Properties predicted by machine learning for possibly hypothetical materials (not first-principles results)

Compound & Space group & System & Method & Remark & Result \\
\hline
amorphous Al12Ge17As14Te57 (at.%) & - & - & ML-r²SCAN+D3 & a learned potential made the glass & predicted band gap excluding tail states 1.1 eV \\
Cmcm Fe3Al2Si4(001) on P42/mnm GeO2(100) & - & - & ML-r²SCAN+rVV10 with HSE06 band edges & this method failed a lab check & electron Schottky barrier -0.1 eV \\
tetragonal In(001)/orthorhombic Ag2BaSnSe4(001) & - & - & ML-r²SCAN+rVV10 with HSE06 band edges & this method failed a lab check & electron Schottky barrier 0.5 eV \\
LiBe2GaSe4 & I-42m & (100) surface & ML-r²SCAN & - & surface energy σ 0.5 J/m2 \\